Values estimated by a neural network for known or invented materials (not simulated directly).

1. trigonal Mg3Al6Si2GeAs12 (P-3m1, No. 164): ML-HSE06 estimated band gap 0.41 eV
2. K2VO2Cr (Cmcm): ML-HSE06 estimated band gap 0.97 eV
3. monoclinic C8H22P2O7 (P2_1, No. 4): ML-HSE06 estimated band gap 7.36 eV
4. LuMoS4Cl (P-1): ML-GW (G₀W₀@r²SCAN) estimated band gap 2.54 eV
5. orthorhombic Cs2Se2O7 (Fdd2, No. 43): ML-HSE06 estimated band gap 5.59 eV
6. orthorhombic Fr3MnH5 (Pbca, No. 61): ML-HSE06 estimated band gap 3.17 eV
7. triclinic C7H6Zr6O6 (P-1, No. 2): ML-HSE06 estimated band gap 1.44 eV
8. monoclinic Cd2CaWO6 (P2_1/c, No. 14): ML-DD-RSH-CAM with spin-orbit coupling estimated band gap 4.99 eV
9. monoclinic CsMnPaCl6 (C2, No. 5): ML-HSE06 estimated band gap 3.00 eV
10. orthorhombic La8MgZr4O20 (Fddd, No. 70): ML-HSE06 estimated band gap 0.54 eV
11. monoclinic Ba3U2NpN6 (C2/m, No. 12): ML-HSE06 estimated band gap 0.00 eV
12. orthorhombic Cs2Hf11TaTe8 (Cmmm, No. 65): ML-HSE06 estimated band gap 0.00 eV